Estimates only: a machine-learned model predicted what each named method would give, and no value below is a calculation or measurement. Some random noise has been added.

The binding energy (positive if they attract) (between neutral defects) that ML-estimated HSE06 assigns to the S(i)–Li(Cu) pair in cuprite (Cu2O) is about 0.6 eV.
Checked the ML-estimated r2SCAN segregation energy (best interface site versus semiconductor bulk, negative values favour pile-up) for an interstitial Zr atom at the interface between La₅Si₃ (relaxed from COD 1531377) and silicon(001) (remark: an idealized interface) and got -1.58 eV.
Next is Nb on Ge's site next to interstitial B in diamond-cubic Ge (Fd-3m), where ML-estimated HSE06 puts the pairing energy (energy released on pairing) for neutral defects at about 1.9 eV.
Density functional theory with ML-estimated HSE06 puts the association energy (energy cost of separating the pair) for neutral defects for the Li–Fe complex (Liᵢ–Fe_Zn) in B4 ZnO at 0.77 eV.
Within ML-estimated r2SCAN+rVV10, the work of separation for the sodium(110)/strontium fluoride (111) (fluorite structure) junction incorporating 8.3 atoms of S per square nanometre (remark: this method failed a lab check: a work of adhesion's change between two substrates) comes to 0.39 J m-2.
For palladium(001)/PdCoO₂(011̄2) (delafossite structure) with 0.33 ML of O between film and substrate (remark: this method has passed no lab check, and failed one on pairs that react), the ML-estimated r2SCAN+rVV10 relaxed separation energy per unit area is 1.9 J m-2.
Our ML-estimated HSE06 estimate of the binding energy E_b for neutral pair from neutral constituents (energy released on pairing) for Cu on Si's site next to Na on Si's site in zinc-blende SiGe (F-43m, an ordered alloy) is 1.14 eV.
With ML-estimated HSE06, the complex binding energy (energy released on pairing) for neutral pair from neutral constituents for a Ni–O defect pair (Ni_{i}–O_{i}) in tetragonal ZrSiO4 (zirconium orthosilicate) (I41/amd, no. 141) is 3.9 eV.
Checked the ML-estimated r2SCAN relaxed work of separation (impurity left on the energetically preferred surface) for an overlayer of palladium(111) on zinc tungstate (010) (wolframite structure) with 4.4e14 atoms/cm² of Cl at the buried interface (remark: not checked against measurements) and got about 0.1 J m-2.
Checked the ML-estimated r2SCAN interfacial dopant segregation energy for the Cl interstitial in the interfacial region of Ni₃Ge/silicon(110) (remark: an idealized interface) and got -2.2 eV.
[ML-estimated r2SCAN+rVV10] The relaxed film-substrate work of separation for an overlayer of gold(001) on aluminum fluoride (011̄2) (rhombohedral trifluoride structure) with S at 0.82 monolayer coverage at the buried interface (remark: this method failed a lab check: a work of adhesion's change between two substrates) is 0.6 J m-2.
The bulk-to-interface transfer energy (dopant energy at the best interface site minus that in the semiconductor) obtained with ML-estimated r2SCAN for a single Mg atom replacing Si at the plane of contact between NiGa (CsCl type) and SiGe(001) (remark: an idealized interface) is -1.9 eV.
In ML-estimated HSE06, the binding energy (positive if they attract) (between neutral defects) associated with a pair made of germanium-site manganese and an interstitial carbon atom in zincblende Si0.5Ge0.5 (long-range-ordered alloy) is 2.36 eV.
Using ML-estimated HSE06, we find that the pairing energy for neutral defects (> 0 is attractive) for a complex of substitutional germanium on the magnesium site and substitutional bromine on the oxygen site in MgO is about 0.33 eV.
The short answer is that the ML-estimated r2SCAN interfacial segregation energy for a single Sc interstitial placed at the lanthanum monosilicide (FeB type)-on-germanium(110) interface (remark: an idealized interface) is -2.43 eV.
Note on one Ru atom in an interstitial position at the silicon(001) face beneath a layer of TaSn₂ (remark: an idealized interface): segregation energy (final minus initial energy as the dopant leaves the semiconductor interior for the best interface site) with ML-estimated r2SCAN is about -2.4 eV.
